ML-r²SCAN predicts that SrW<sub>2</sub>O<sub>6</sub> (space group C2/m, monoclinic) has an average lattice thermal conductivity κ<sub>L</sub> at 300 K without isotope scattering (Boltzmann transport equation, r2SCAN) of 5.2 W m-1 K-1.